Output of a DFT surrogate for possibly hypothetical materials (not simulated directly):

- Y₂TiW₃O₁₄ in P2₁: ML-r²SCAN estimated band-gap energy 3.36 eV
- PtCu14Sn in Amm2: ML-r²SCAN formation energy per atom 0.00 eV per atom
- silver in Fm3̄m, dilute Ge solute: ML-r²SCAN solution energy relative to the elemental solute 0.46 eV
- InP/In₀.₀₆₂₅Ga₀.₉₃₇₅As₀.₃₁₂₅Sb₀.₆₈₇₅ heterostructure (substrate: InAs₀.₅₆₂₅Sb₀.₄₃₇₅(001)): ML-HSE06 + spin-orbit coupling (remark: this method failed a lab check) VBO (InP relative to In₀.₀₆₂₅Ga₀.₉₃₇₅As₀.₃₁₂₅Sb₀.₆₈₇₅) -0.67 eV
- Zr₅PdBi₃ in P6₃/mcm, Pd and Bi on each other's sites, charge: 0: ML-r²SCAN formation energy of a pair of neighbouring anti-site defects 1.50 eV
- Li4LaTe4 in P-3m1, La migration by the vacancy mechanism, path: the easiest: ML-r²SCAN+rVV10 on a learned potential's paths migration barrier 1.49 eV
- Sr₂(CN₂)F₂ in P6₃/mmc: ML-HSE estimated band-gap energy 5.07 eV
- VRuBi in F4̄3m, Pt_{Bi} defect: ML-r²SCAN with HSE06 band edges (remark: further charges may be stable) (0/+) CTL above the VBM 0.51 eV
- β-Ga₁.₂₅Al₀.₇₅O₃/β-Al₁.₅In₀.₂₅Ga₀.₂₅O₃ heterostructure (substrate: β-In₀.₂₅Ga₁.₇₅O₃(001)): an ML model of a dielectric-dependent hybrid + spin-orbit coupling (remark: this method failed a lab check) CBO (β-Al₁.₅In₀.₂₅Ga₀.₂₅O₃ relative to β-Al₀.₇₅Ga₁.₂₅O₃) 0.27 eV
- barium metasilicate in C2/c, B_{Si} defect, under the most favorable growth conditions for the defect: ML-r²SCAN with HSE06 band edges (remark: further charges may be stable) formation energy ΔE_f with the Fermi level at the center of the bandgap 0.69 eV
- MgHgZn₂Te₄ in I4̄2m: ML-r²SCAN and r²SCAN+rVV10 high-frequency dielectric constant ε_∞ 7.77
- I4/mmm CaO2(001) on F-43m ZnS(110): ML-r²SCAN+rVV10 with HSE06 band edges VBO (CaO₂ relative to ZnS) -0.30 eV
- Hf₂Pa₃N₆ in R3̄c: ML-r²SCAN estimated band-gap energy 0.00 eV
- Ag2CuTaS4 in Pmn21: ML-r²SCAN+rVV10 formation energy per atom -0.55 eV per atom
- NaMgCuH4 in P21/m: ML-r²SCAN average electron effective mass 0.59 m_0
- ScAg4 on Ge(111): ML-r²SCAN with HSE06 band edges (remark: this method failed a lab check) n-type Schottky barrier 0.37 eV
- NbAlP₂O₉ in Fm3̄m: ML-HSE high-frequency dielectric constant ε_∞ 2.90
- Be₂GeSiN₄ in I4̄: an ML model of an optimally tuned hybrid with spin-orbit coupling estimated band-gap energy 5.50 eV
- (111)-oriented PtZnSb surface in F4̄3m: ML-r²SCAN surface energy σ 0.76 J/m2
- In3GaP4 in P-43m, Si on Ga's site: ML-HSE (remark: further charges may be stable) (0/+) CTL above the VBM 1.58 eV
- single-layer GaSe on a PtTe electrode: ML-r²SCAN+rVV10 unrelaxed W_sep 0.28 J/m2
- (213̄0)-oriented TeOs₃ surface in P6₃/mmc: ML-r²SCAN work function 4.39 eV
- single-layer WS₂ on a NbSe₂ electrode: ML-r²SCAN+rVV10 with HSE06 band edges (remark: this method failed a lab check) n-type Schottky barrier 1.75 eV
- Li6CuSiB7C7 in Cmce: ML-r²SCAN estimated band-gap energy 0.37 eV
- (111)-oriented Ba₂InB₂ surface in Cmmm: ML-RPBE N adsorption energy (RPBE) -0.39 eV
- amorphous Y39S61: ML-r²SCAN+rVV10 (remark: a learned potential made the glass) density 4.43 g/cc
- tetragonal Ti₅Se₄(100)/hexagonal Ru(101̄0): ML-r²SCAN+rVV10 (remark: this method failed a lab check) interfacial work of separation 2.48 J/m2
- CsBSe₃ in P2₁/c: ML-r²SCAN+rVV10 average electron effective mass 1.92 m_0
- (110)-oriented Ba₃Zn₂Sn₄Sb₂P₃Pt surface in I4mm: ML-BEEF-vdW, on RPBE's structures H adsorption energy (BEEF-vdW) -0.20 eV
- AuSn₃As₂ in Immm: ML-r²SCAN formation energy per atom -0.03 eV per atom
- amorphous Te83Al17 oxide: ML-r²SCAN with HSE06's shift (remark: a learned potential made the glass; this method failed a lab check) estimated Tauc optical gap 3.66 eV
- Be₃MoN₄ in Pmn2₁, V_{N} defect: ML-DD-RSH-CAM (remark: further charges may be stable) (−/0) CTL above the VBM 3.70 eV